SiScO$_{x}$N$_{y}$ glass (Si:Sc = 80:20, O:N = 65:35); ML-HSE06 (remark: a learned potential made the glass); estimated E$_{g}$ (with band tails): 4.26 eV
As$_{0.06}$Se$_{0.61}$S$_{0.33}$ glass; ML-r2SCAN+D3 (remark: a learned potential made the glass); estimated band gap excluding tail states: 1.85 eV